According to ML-r2SCAN with HSE06 band edges, W on Ta's site in CsTa3O6(SeO3)2 (P-3m1) (remark: further charges may be stable) has a (0/+1) charge transition level above the VBM of 3.43 eV.